the intermetallic Co₂TiIn(100) surface [Pmmn] was studied in ML-r²SCAN, where its vacuum work function equals 4.48 eV.
Within ML-r²SCAN, the intermetallic Y₅Sc₄Ir₄(100) surface [I4/m] is found to have a vacuum work function of 3.00 eV.
Within ML-r²SCAN, the intermetallic Ti₄Co₃(11-20) surface [R-3] is found to have a vacuum work function of 3.96 eV.
the intermetallic La₃RuBi(001) surface [Pnma] was studied in ML-r²SCAN+rVV10, where its vacuum work function equals 2.60 eV.
A (110)-oriented surface of tantalum iridium boride (Ta₂Ir₆B) [Fm-3m] was studied in ML-r²SCAN, where its vacuum work function equals 4.77 eV.
the Ta₂MnCo₂PdAu₄(013) surface [Pmmn] was studied in ML-r²SCAN, where its vacuum work function equals 4.76 eV.
Within ML-r²SCAN, a (21-30)-oriented surface of gold cobalt boride (Au₇Co₄B₃) [P6₃/m] is found to have a vacuum work function of 4.90 eV.
Within ML-r²SCAN, the TaTi₅V₃Sn₂C₈(001) surface [Pmmm] is found to have a vacuum work function of 4.69 eV.